Approximate values: calculated results with some random noise added.

Note on Se in place of As or P at the interface of In0.5Ga0.5P on GaAs(001) (0.78×10¹⁴ per cm²): energy to transfer the dopant from the GaAs interior to the interface with approximate r2SCAN meta-GGA is -0.2 eV.
Density functional theory with approximate HSE06 hybrid DFT puts the energy to transfer the dopant from the In0.5Ga0.5P interior to the interface for Mn_Ga or Mn_In at the In0.5Ga0.5P/GaAs(001) interface (1.56×10¹⁴ per cm²) at -0.1 eV.
With approximate r2SCAN meta-GGA, the energy to transfer the dopant from the Si0.5Ge0.5 interior to the interface for lead replacing germanium or silicon at the interface of Si0.5Ge0.5 grown on (001)-oriented germanium (0.78×10¹⁴ per cm²) (remark: the alloy is an ordered stand-in) is 0.0 eV.
Next is interstitial copper at the interface of germanium grown on (110)-oriented silicon (1.59×10¹⁴ per cm²) (remark: another sort of site lies lower), where approximate r2SCAN meta-GGA puts the impurity energy at the interface relative to the Ge interior at -0.51 eV.
For interstitial Cu at the In0.5Ga0.5As/InP(001) interface (1.43×10¹⁴ per cm²), the energy to transfer the dopant from the InP interior to the interface at the approximate r2SCAN meta-GGA level of theory is about -0.1 eV.
According to approximate r2SCAN meta-GGA, the energy to transfer the dopant from the InP interior to the interface for Ga_Al or Ga_In at the In0.5Al0.5As/InP(001) interface (0.72×10¹⁴ per cm²) equals -0.06 eV.
With the approximate r2SCAN meta-GGA functional, the energy to transfer the dopant from the InP interior to the interface for Be_Ga or Be_In at the In0.5Ga0.5As/InP(001) interface (0.72×10¹⁴ per cm²) works out to about -0.2 eV.
Note on Cd replacing Al, Ga or In at the interface of In0.5Al0.5P grown on (001) In0.5Ga0.5P (0.78×10¹⁴ per cm²): energy to transfer the dopant from the In0.5Al0.5P interior to the interface with approximate r2SCAN meta-GGA is -0.12 eV.
Based on approximate r2SCAN meta-GGA, the impurity energy at the interface relative to the Si interior for substitutional B on Ge or Si sites at the Si/Si0.75Ge0.25(001) heterointerface (0.83×10¹⁴ per cm²) (remark: the alloy is an ordered stand-in) is estimated at -0.09 eV.
What does approximate HSE06 hybrid DFT give for the energy to transfer the dopant from the GaAs interior to the interface of interstitial F at the Al0.25Ga0.75As/GaAs(001) interface (1.56×10¹⁴ per cm²)? about -0.66 eV.
For Si_Ga or Si_In at the In0.5Ga0.5P/GaAs(001) interface (0.78×10¹⁴ per cm²), approximate r2SCAN meta-GGA gives the energy to transfer the dopant from the In0.5Ga0.5P interior to the interface as about 0.0 eV.
The short answer is that the approximate r2SCAN meta-GGA energy to transfer the dopant from the GaN interior to the interface for Se incorporated on the N sublattice at the In0.25Ga0.75N-on-GaN(0001) interface (0.95×10¹⁴ per cm²) is about -0.7 eV.
The predicted energy to transfer the dopant from the In0.5Al0.5As interior to the interface for Zn replacing Al, Ga or In at the interface of In0.5Al0.5As grown on (001) In0.5Ga0.5As (0.72×10¹⁴ per cm²), using approximate r2SCAN meta-GGA, is -0.14 eV.
Using approximate r2SCAN meta-GGA, we find that the impurity energy at the interface relative to the Ge interior for Te in place of Ge or Si at the interface of Ge on Si(001) (0.84×10¹⁴ per cm²) is about -0.20 eV.
Approximate HSE06 hybrid DFT puts the impurity energy at the interface relative to the Si interior for substitutional Pb on Ge or Si sites at the Si/Si0.75Ge0.25(001) heterointerface (1.66×10¹⁴ per cm²) (remark: the alloy is an ordered stand-in) at about 0.05 eV.
